{"compound": "Ba5 O2 Sb2", "space_group": "Ima2", "method": "ML-r2SCAN+rVV10", "hole mass [m_e]": 0.68}
{"compound": "Br4 F2 Na2 Nb1", "space_group": "C2/m", "method": "ML-r2SCAN+rVV10", "hole mass [m_e]": 20.9}
{"compound": "Cu1 Ga2 Pb1 S6 Sc1", "space_group": "Imma", "method": "ML-r2SCAN", "hole mass [m_e]": 0.92}
{"compound": "Br6 In1 Na2 Sc1", "space_group": "R3", "method": "ML-r2SCAN+rVV10", "hole mass [m_e]": 2.23}
{"compound": "Be3Ga4Si3Sc2N12", "space_group": "Pc", "method": "an ML model of a calculation of effective masses (r2SCAN on HSE06's structure, without spin-orbit coupling)", "mean hole mass [mₑ]": 2.02}
{"compound": "Ba1 N12 Ta2 Ti6", "space_group": "P-1", "method": "ML-r2SCAN", "hole mass [m_e]": 1.34}
{"compound": "ordered Mg0.75Zn0.25CrF5", "space_group": "Pmma", "method": "ML-r2SCAN+U", "hole mass [m_e]": 25.2}
{"compound": "Ca2PBr", "space_group": "C2/c", "method": "ML-r2SCAN+rVV10", "hole mass [m_e]": 1.95}
{"compound": "Br8 Ge3 I4 Li3 Rb3", "space_group": "P6_3/m", "method": "ML-r2SCAN+rVV10", "hole mass [m_e]": 0.75}
{"compound": "Ba2 Br1 Gd1 O3", "space_group": "P4/nmm", "method": "ML-r2SCAN", "hole mass [m_e]": 2.10}
{"compound": "Mo2 Ni6 O17 Sb2", "space_group": "P-1", "method": "ML-r2SCAN+U+rVV10", "hole mass [m_e]": 6.9}
{"compound": "ordered Cs1.5Na0.5ZnF4", "space_group": "C2/m", "method": "ML-r2SCAN", "hole mass [m_e]": 9.9}
{"compound": "H2 P1 Se2 Tl1", "space_group": "C2/m", "method": "ML-r2SCAN+rVV10", "hole mass [m_e]": 0.86}
{"compound": "Ag2 Mn1 Se4 Si1", "space_group": "I-42m", "method": "ML-r2SCAN+rVV10", "hole mass [m_e]": 1.36}
{"compound": "Ca2 Cs5 P4 S15 Se3", "space_group": "C2/c", "method": "ML-r2SCAN+rVV10", "hole mass [m_e]": 7.9}
{"compound": "barium aluminum oxide", "space_group": "P2_1/c", "method": "ML-r2SCAN", "hole mass [m_e]": 11.5}